Neural-network predictions for known or invented materials (not calculations)

Calculations on a dilute Pt impurity in zirconium in P6_3/mmc, hexagonal with ML-r2SCAN yield a solution energy relative to the elemental solute of -1.28 eV. With ML-r2SCAN, we obtain for a dilute Cu impurity in elemental manganese in I-43m, cubic a solution energy relative to the elemental solute of -0.11 eV.